Machine-learning estimates, not calculations

monoclinic hafnium zirconate (Pc, no. 7), complex of a native Zr interstitial and a native O interstitial, an ordered alloy by ML-predicted HSE06 (remark: shallow levels aren't counted) -> (+2/0) thermodynamic transition level above the valence band edge 3.95 eV
gallium(III) nitride, complex of Sc replacing Ga and Cl replacing N by ML-estimated HSE06 (remark: shallow levels aren't counted) -> (+2/0) thermodynamic transition level above the valence band edge 3.01 eV
α-aluminium oxide (R-3c, no. 167), complex of N replacing O and Ga replacing Al by ML-HSE06 (remark: shallow levels aren't counted) -> (+1/0) thermodynamic transition level above the valence band edge 1.34 eV
monoclinic HfO2 (P21/c), Sr on Hf's site next to interstitial Cr by ML-predicted HSE06 (remark: shallow levels aren't counted) -> (+1/0) thermodynamic transition level above the valence band edge 2.69 eV